Learned estimates of DFT results for known or invented materials (not simulated directly)

ML-r2SCAN meta-GGA run on LiGa2PS2 (Pnnm), (100) surface finished: ionization energy = 5.69 eV
ML-r2SCAN meta-GGA run on cubic Mn (Fm-3m), dilute Rh solute finished: heat of solution from its element = -0.94 eV
ML-r²SCAN with HSE06 band edges run on Si (111)–YB12 interface (remark: this method failed a lab check) finished: electron barrier = 0.46 eV
ML-r²SCAN+rVV10 with HSE06 band edges run on wurtz-stannite Cu2HgSiSe4 (110) on a TiO2 (101) [P42/mnm] substrate finished: valence offset (film less substrate) = 2.21 eV
ML-r²SCAN with HSE06's shift run on amorphous magnesium lanthanum tantalum oxide (Mg0.5La0.32Ta0.18O1.43) (remark: a learned potential made the glass; this method failed a lab check) finished: estimated Tauc gap = 5.15 eV
ML-r²SCAN+rVV10 run on amorphous (Zn0.55Mg0.45)O (remark: a learned potential made the glass) finished: Young's modulus = 101 GPa
an ML model of a dielectric-dependent hybrid with spin–orbit coupling run on CaZrO3/AgSbO3 on K0.5Na0.5Ta0.75Nb0.25O3(001) (remark: this method failed a lab check) finished: hole barrier from the first layer into the second = -1.00 eV
ML-r²SCAN+rVV10 run on Ba2SeI2 (R-3m), (0001) surface finished: ionization energy = 6.82 eV
ML-r2SCAN meta-GGA run on triclinic Ca3Y3MnZn5Pd22 (P1) finished: shear modulus = 40.0 GPa
ML-r2SCAN meta-GGA run on Li2GeF6 (P1), at 300 K finished: isotopically pure lattice thermal conductivity = 2.43 W/(m K)
ML-r²SCAN+rVV10 run on amorphous tellurium zinc magnesium lanthanum oxide (Te0.46Zn0.21Mg0.21La0.12O1.52) (remark: a learned potential made the glass) finished: density = 5.34 g/cm³
ML-r²SCAN+rVV10 run on amorphous Hf-Sb-Se-Te (29 at.% Sb, 22 at.% Se and 13 at.% Te, balance Hf) (remark: a learned potential made the glass) finished: formation energy = -0.65 eV/atom